These notes report only estimates from a machine-learned model of what the named methods would give, not calculations or measurements. Some random noise has been added.

We report the ML-HSE06 hybrid DFT E_bind (neutral defects, isolated defects minus complex) for the Pd_i–Cd_B pair in h-boron nitride as 4.8 eV.
For the complex binding energy for neutral pair from neutral constituents (isolated defects minus complex) of a vacancy of O next to Y on La's site in hexagonal La2O3 (P-3m1), ML-HSE06 hybrid DFT yields 0.5 eV.
In this work, the solute segregation energy (energy with the dopant at its preferred interface site less that with it in the semiconductor) for Be substituting for Si at the buried interface of Cr (bcc)-covered Si (111) (remark: an idealized interface) at the ML-r2SCAN meta-GGA level is -1.9 eV.
If you need the defect-defect binding energy for a defect pair in WSe2 monolayer with Sb substituting for Se next to Cl at a site normally held by Se (remark: all defects neutral), ML-HSE06 hybrid DFT gives 1.93 eV.
What does ML-HSE06 hybrid DFT give for the total association energy (energy released when the vacancy and all dopants come together, all species neutral) of a dopant-vacancy complex of composition PSi3V in diamond-cubic Ge (Fd-3m)? 1.19 eV.
